# Estimates from a network trained on simulations for real and hypothetical materials

With ML-r²SCAN+rVV10, we obtain for P63/mmc Ti(0001) on Cmcm ScGe(001), fit 3 a shortest distance across of 2.5 Å.